These calculated values have been blurred a little, so none is exact

MgO in Fm-3m, N on O's site next to Ti on Mg's site | approximate HSE06 | transition level ε(0/-) measured from the VBM: 6.28 eV
zinc-blende GaAs in F-43m, Cu on Ga's site | approximate HSE06 | transition level ε(0/-) measured from the VBM: 0.12 eV
4H-SiC, Mg replacing Si paired with Mg replacing Si (MgSi–MgSi) | approximate HSE06 (remark: Mg_Si–Mg_Si(-4) may not be converged; Mg_Si–Mg_Si can rearrange into a lower defect) | transition level ε(3-/4-) measured from the VBM: 2.74 eV
cubic BN, C replacing N (CN) | approximate HSE06 | transition level ε(+/0) measured from the VBM: 0.25 eV
monoclinic HfO$_2$ in P2$_1$/c, N interstitial paired with Nb replacing Hf ($\mathrm{N_{i}}$–$\mathrm{Nb_{Hf}}$) | approximate HSE06 (remark: Nb_Hf–N_i(-3) can rearrange into a lower defect; Nb_Hf–N_i can rearrange into a lower defect) | transition level ε(3-/4-) measured from the VBM: 5.18 eV
2H-WSe2 in P63/mmc, Cl on Se's site next to interstitial H | approximate HSE06 | transition level ε(+/0) measured from the VBM: 1.1 eV
alpha-quartz SiO$_2$, C replacing O paired with As replacing Si (CO–AsSi) | approximate HSE06 (remark: As_Si–C_O(+4) may not be converged; As_Si–C_O can rearrange into a lower defect; the host may rearrange around As_Si–C_O(+2); the host may rearrange around As_Si–C_O(+4)) | transition level ε(4+/2+) measured from the VBM: 0.26 eV
wurtzite BeO, Li replacing Be paired with B replacing Be (LiBe–BBe) | approximate HSE06 (remark: some electrons of B_Be–Li_Be(-4) may be the host's own; B_Be–Li_Be(-4) may not be converged; B_Be–Li_Be(-6) can rearrange into a lower defect; some electrons of B_Be–Li_Be(-6) may be the host's own; B_Be–Li_Be(-6) may not be converged) | transition level ε(4-/6-) measured from the VBM: 9.52 eV
bixbyite In2O3 in Ia-3, S on O's site | approximate HSE06 (remark: the host may rearrange around S_O(+4); S_O(+4) may not be converged) | transition level ε(4+/2+) measured from the VBM: 0.97 eV
ordered Hf$_{0.5}$Zr$_{0.5}$O$_2$ in Pc, Sc replacing Hf paired with Al replacing Zr (ScHf–AlZr), chemically ordered alloy | approximate HSE06 (remark: Al_Zr–Sc_Hf(+2) can rearrange into a lower defect; the host may rearrange around Al_Zr–Sc_Hf(+2); the host may rearrange around Al_Zr–Sc_Hf(0); Al_Zr–Sc_Hf can rearrange into a lower defect) | transition level ε(2+/0) measured from the VBM: 0.49 eV
monoclinic ZrO2 in P21/c, Al on Zr's site next to N on O's site | approximate HSE06 | transition level ε(3+/2+) measured from the VBM: 1.67 eV
2H-MoS$_2$ in P6$_3$/mmc, Mo vacancy defect paired with Nb replacing Mo (VMo–NbMo) | approximate HSE06 | transition level ε(0/-) measured from the VBM: 0.82 eV